Estimates, from a fitted model

For each compound: ML-estimated band gap [eV]; ML-estimated bulk modulus [GPa]; ML-estimated energy of formation [eV per atom]
GaTe4AlAg2: 1.7, 43, -0.38
CsFe0.6Sn0.4I3 (Pnma, orthorhombic): 1.7, 14, -1.00
Nd4Ti3Se6O5.4S0.6: 0.79, 90, -2.61
SiZn2: 0.9, 77, -0.06
LiAl0.2Mg0.8B14: 1.9, 170, -0.22
Sn2Sb0.94Au0.06S2I3: 1.6, 20, -0.39
BaAg2GeTe4: 0.9, 30, -0.60
KFe2O5: 0.69, 62, -1.49
InNb(PbO3)2: 2.9, 120, -1.98
Ni0.02Pb0.98Se: 0.24, 52, -0.49
Lu2HgSe4 (Fd-3m, cubic): 1.2, 65, -1.50
Ti0.06Fe1.94O3: 2.2, 210, -1.75
MnSAs (P21/c, monoclinic): 1.1, 57, -0.60
Ag3Se3Sb (P213, cubic): 1.6, 26, -0.18
Rb2SeBr6: 2.1, 16, -1.03
CaMn2Ga2Si2S10: 3.0, 49, -1.12
AgAl2Te3Br: 2.3, 26, -0.63
Sr0.6Ca2.4Mn2O7: 1.5, 160, -2.67
Cr3Er2O12: 2.4, 57, -2.42
YbY6CrSe9S3: 1.1, 69, -1.95
Eu0.7Ba0.3O: 1.3, 90, -3.11
Sr2MoO5: 3.5, 70, -2.81
FeSb0.2P0.8S: 0.17, 130, -0.52
KSmS2O6: 5.5, 41, -2.28